formula  symmetry  system  theory  Ead of H using RPBE [eV]
Zr2Ge2O7  C2/m  (110) surface  ML-RPBE  0.94